Estimated by a model fitted to DFT

Compound	Space group	Case	Functional	Result
monoclinic HfO2	P21/c	W at a site normally held by Hf with a single Cr interstitial as its nearest neighbour	ML-predicted HSE06	binding energy for all-neutral constituents 0.62 eV
beta-Ga2O3	C2/m	extra, interstitial potassium atom beside substitutional phosphorus on the oxygen sublattice	ML-HSE06	complex binding energy for total charge +4 -0.82 eV
wurtzite GaN	P63mc	Cd on Ga's site next to interstitial N	ML-predicted HSE06	binding energy with pair and constituents neutral 2.36 eV
cubic BN	-	Be replacing a B atom next to Ca on the B site	ML-estimated HSE06	stabilization energy of the pair in Be_B(-1) + Ca_B(0) → Be_B–Ca_B(-1) 0.34 eV
C	Fd-3m	Fe_i interstitial beside a Si atom occupying a C site	ML-HSE06	binding energy (positive if they attract) (Si_C(0) + Fe_i(0) → Si_C–Fe_i(0)) 0.38 eV
zinc-blende GaP	-	Sb substituting for Ga next to a Fe_i interstitial	estimated HSE06	binding energy evaluated at the valence band's top -0.87 eV
Hf0.5Zr0.5O2 in hafnia's polar orthorhombic form, with Hf and Zr in alternate (001) planes	-	P_Zr substitution beside a Na_Hf substitution	surrogate HSE06	reaction energy gain for Na_Hf(-1) + P_Zr(+1) → Na_Hf–P_Zr(0) 1.24 eV
4H-SiC	-	nearest-neighbor pair of Sn substituting for C and B on the C site	estimated HSE06	association energy for B_C(-1) + Sn_C(0) → B_C–Sn_C(-1) 0.12 eV
zinc-blende GaAs	F-43m	vacancy of Ga next to interstitial Ni	ML-predicted HSE06	binding energy (positive if they attract) (Fermi level at the conduction band's bottom) 0.82 eV
low quartz (SiO2)	-	O_Si-Sc_Si pair	ML-predicted HSE06	binding energy associated with O_Si(-1) + Sc_Si(-1) → O_Si–Sc_Si(-2) 0.5 eV